# Values estimated by a neural network for possibly hypothetical materials (not calculations)

At the ML-r²SCAN level, cubic Ga1 Ni1 Rh2 [Fm-3m, No. 225] shows a B0 of 221 GPa.
According to ML-r²SCAN, tetragonal Ca2 Co4 Mg1 Mn3 [P-4m2, No. 115] has a B0 of 68 GPa.